Formula & Space group & System & Theory & Remark & Result \\
\hline
crystalline Ni3W/a-Al2O3 interface, with 7 interfacial O atoms per nm² & - & - & ML-r2SCAN meta-GGA & a learned potential made the glass; this method failed a lab check & WF_eff 5.38 eV \\
monoclinic AlCdIn3NaP5 & C2/m, no. 12 & temperature: 300 & ML-r2SCAN meta-GGA & - & isotropic average of the lattice thermal conductivity tensor at 300 K without isotopic disorder (phonon Boltzmann equation, r2SCAN meta-GGA) 2.54 W/m·K \\
cubic rubidium bromate & P213, no. 198 & - & ML-r2SCAN meta-GGA & - & static dielectric constant ε0 5.76 \\
cubic PdZn & P213, no. 198 & Zn–Pd antisite pair, charge: 0 & ML-r2SCAN meta-GGA & - & defect formation energy E_form of a closely spaced antisite pair 1.20 eV \\
monoclinic InKSe2 & Pc, no. 7 & - & ML-r2SCAN and r2SCAN+rVV10 & - & optical permittivity ε_opt 4.85 \\
amorphous Nb0.59Ge0.41Ox & - & - & ML-r2SCAN meta-GGA & a learned potential made the glass & total dielectric constant (electronic + ionic) 13.0 \\
orthorhombic BiSbTe3 & Pnma, no. 62 & - & ML-G0W0 with spin-orbit coupling & - & predicted band gap 0.65 eV \\
ZnTe/Al0.875Ga0.125Sb on GaSb(001) & - & - & ML-HSE06+SOC & this method failed a lab check & valence band step from Al0.875Ga0.125Sb to ZnTe -0.41 eV \\